Properties predicted by machine learning for real and hypothetical materials.

ML-r2SCAN+rVV10 gives Mg2GeP2Se [I-4m2] a valence-band hole effective mass of 0.65 m_0.
ML-r2SCAN+rVV10 gives ZnIn2P4 [I-42d] a valence-band hole effective mass of 0.66 m_0.
ML-r2SCAN+rVV10 gives AlHTe [C2/m] a valence-band hole effective mass of 0.87 m_0.
ML-r2SCAN+rVV10 gives N4H8FCuOS [P2_1/c] a valence-band hole effective mass of 5.6 m_0.
ML-r2SCAN+rVV10 predicts that Ti2V2Cr5O24 [P2_1/m] has a valence-band hole effective mass of 7.6 m_0.
ML-r2SCAN predicts that Ag3CeF7 [C2/m] has a valence-band hole effective mass of 8.6 m_0.
ML-r2SCAN gives Dy2CuTh4O12 [C2] a valence-band hole effective mass of 4.8 m_0.
ML-r2SCAN gives Bi3ScCaS7 [P63] a valence-band hole effective mass of 1.01 m_0.
ML-r2SCAN+U predicts that Rb2RaMn4Cl6F8 [Cc] has a valence-band hole effective mass of 10.8 m_0.
ML-r2SCAN+U gives NaCrMo2O8 [C2/c] a valence-band hole effective mass of 12.5 m_0.
ML-r2SCAN+U gives K2AgPu3O12 [R-3m] a valence-band hole effective mass of 8.5 m_0.
ML-HSE06 with spin-orbit coupling where it matters, averaged at 300 K, over all directions gives Cd3BeO4 [I-42m] an average hole effective mass (HSE06) of 1.62 m_0.
ML-r2SCAN gives ZnBe7O8 [C2] a valence-band hole effective mass of 2.12 m_0.
ML-r2SCAN+rVV10 gives C6H9ClN4O [P-1] a valence-band hole effective mass of 7.6 m_0.
ML-r2SCAN gives TiSiPdO6 [P2/m] a valence-band hole effective mass of 2.09 m_0.
ML-r2SCAN+rVV10 predicts that RbSrUBr6 [P-31c] has a valence-band hole effective mass of 48 m_0.